# Approximate values from a learned model for real and hypothetical materials (not calculations)

ML-r2SCAN gives Yb5Er5Pd2Au4 (Pbam) an unscreened Drude plasma energy of 1.9 eV.
ML-r2SCAN gives GaW5Se4 (P4/mmm, #123) an unscreened Drude plasma energy of 3.2 eV.
ML-r2SCAN+rVV10 predicts that Y4PtN2S (P2/m) has an unscreened Drude plasma energy of 3.1 eV.
ML-r2SCAN predicts that ScNi12B6 (Cmc21, #36) has an unscreened Drude plasma energy of 2.5 eV.
ML-r2SCAN gives AuHfN (Pmmn, #59) an unscreened Drude plasma energy of 4.2 eV.
ML-r2SCAN+rVV10 predicts that Ti2AsSe6 (C2/m, #12) has an unscreened Drude plasma energy of 2.2 eV.
ML-r2SCAN gives LaPt3Cu2 (P63/mmc, #194) an unscreened Drude plasma energy of 4.0 eV.
ML-r2SCAN predicts that Mn5Ga2Si (C2/m, #12) has an unscreened Drude plasma energy of 3.0 eV.
ML-r2SCAN gives SrH2IrSb (P4/nmm, #129) an unscreened Drude plasma energy of 3.5 eV.
ML-r2SCAN+rVV10 gives CaAu2Ni2 (Imm2, #44) an unscreened Drude plasma energy of 3.6 eV.
ML-r2SCAN predicts that La12YAl3 (P4/mmm) has an unscreened Drude plasma energy of 3.0 eV.
ML-r2SCAN predicts that CaRuRh3 (Cmcm, #63) has an unscreened Drude plasma energy of 4.1 eV.
ML-r2SCAN predicts that Sc8PdZn2 (C2/m, #12) has an unscreened Drude plasma energy of 1.7 eV.
ML-r2SCAN gives TiAlZnPd4Au (P2/m, #10) an unscreened Drude plasma energy of 4.0 eV.
ML-r2SCAN predicts that SnPd6Al6 (Immm, #71) has an unscreened Drude plasma energy of 4.4 eV.
ML-r2SCAN predicts that CoAlGe (F-43m, #216) has an unscreened Drude plasma energy of 6.7 eV.